# Learned estimates of DFT results

Pt(001) on Si2N2O(110) (sinoite structure) by ML-r2SCAN+rVV10 with HSE06 band edges -> electron barrier 4.62 eV
Al0.1875Ga0.8125Sb/AlAs0.125P0.4375Sb0.4375 grown on InP(001) by ML-HSE06 + SOC (remark: this method failed a lab check) -> hole barrier from the first layer into the second 0.95 eV
R-3m NaN3(01-12) on P63mc ZnO(11-20), fit 2 by ML-r2SCAN+rVV10 with HSE06 band edges -> valence offset (film less substrate) -0.06 eV
Sm3Pd4Rh4 in Immm by ML-DFT-r2SCAN -> resistivity at 300 K 43.8 μΩ cm